A fitted model's guesses.

ML-r2SCAN + SOC gives Tl3BiSb2S6 in C2/m a valence spin splitting of 0.00 meV. ML-r2SCAN + SOC gives CaZn(SeO4)2 in R-3 a valence spin splitting of 0.00 meV. ML-r2SCAN + SOC predicts that Rb3BO3 (rubidium orthoborate) in Pbam has a valence spin splitting of 0.00 meV. ML-r2SCAN + SOC gives C12H12BrS2P in P2_1 a valence spin splitting of 2.06 meV. ML-r2SCAN + SOC gives Rb2Nd2PdO6 in C2/m a valence spin splitting of 0.00 meV. ML-r2SCAN + SOC gives NaRb2GaCl6 in Fm-3m a valence spin splitting of 0.00 meV. ML-r2SCAN + SOC predicts that Tl(OH)3 in R-3 has a valence spin splitting of 0.00 meV. ML-r2SCAN + SOC predicts that Cs2RbTlO3 in C2/m has a valence spin splitting of 0.00 meV. ML-r2SCAN + SOC gives Na3AuSe2 in R-3c a valence spin splitting of 0.00 meV. ML-r2SCAN + SOC gives Ce2Te2H2SeS2 in C2/m a valence spin splitting of 0.00 meV. ML-r2SCAN + SOC predicts that B (boron) in I-43m has a valence spin splitting of 0.00 meV. ML-r2SCAN + SOC gives Cs2ZrF6 (cesium hexafluorozirconate) in P-3m1 a valence spin splitting of 0.00 meV. ML-r2SCAN + SOC predicts that HgReO4 in I41/a has a valence spin splitting of 0.00 meV. ML-r2SCAN + SOC predicts that NaVO2F2 in P2_1/m has a valence spin splitting of 0.00 meV. ML-r2SCAN + SOC gives C6H6N4S4 in P42mc a valence spin splitting of 0.01 meV. ML-r2SCAN + SOC predicts that Ca4Al6O12Se in I-43m has a valence spin splitting of 0.01 meV. ML-r2SCAN + SOC predicts that Ga10H17NO in P-1 has a valence spin splitting of 0.00 meV. ML-r2SCAN + SOC gives CH5N5O in Fdd2 a valence spin splitting of 0.02 meV. ML-r2SCAN + SOC gives Te7Sr7MgNO6 in C2/c a valence spin splitting of 0.00 meV. ML-r2SCAN + SOC predicts that Mg2BeS3 in Cc has a valence spin splitting of 0.00 meV. ML-r2SCAN + SOC predicts that KNaZn2O3 in P4_2/mnm has a valence spin splitting of 0.00 meV. ML-r2SCAN + SOC predicts that C16H8Hf2F6N2O4 in C2/c has a valence spin splitting of 0.00 meV. ML-r2SCAN + SOC gives Sc3AlPbF14 in P6_3/mmc a valence spin splitting of 0.00 meV. ML-r2SCAN + SOC predicts that CsBr2Cl5 in P-1 has a valence spin splitting of 0.00 meV. ML-r2SCAN + SOC predicts that TaOF3 (tantalum oxytrifluoride) in P4_2/mnm has a valence spin splitting of 0.00 meV. ML-r2SCAN + SOC gives Ag3BO3 (silver orthoborate) in P1 a valence spin splitting of 15.21 meV. ML-r2SCAN + SOC predicts that GaHSe in Pnnm has a valence spin splitting of 0.00 meV. ML-r2SCAN + SOC predicts that LiHf6H7S4N8 in Cc has a valence spin splitting of 3.38 meV. ML-r2SCAN + SOC predicts that RbNaThBr6 in P-31c has a valence spin splitting of 0.00 meV. ML-r2SCAN + SOC predicts that Sc2Al2CoTe2Se5 in C2/m has a valence spin splitting of 0.00 meV. ML-r2SCAN + SOC predicts that Sr6Cu(CO2)2O3 in P2_1/c has a valence spin splitting of 0.00 meV. ML-r2SCAN + SOC gives Ag2CdSiSe3S in Cm a valence spin splitting of 7.41 meV.